Q: What does ML-r2SCAN give for Y5Sc9GaP2Se11 in P-4m2?
A: The unscreened plasma energy of free electrons is 3.41 eV.

Q: What does ML-r2SCAN give for MgRu5Zn6 in Immm?
A: The unscreened plasma energy of free electrons is 3.73 eV.